# ML estimates for materials that may not exist (not calculations)

Task: estimate the ML-r2SCAN + SOC result for Cd3GaP3 (space group Pnma).
Answer: coefficient α of the SOC-induced valence-band spin splitting 0.000 eV Å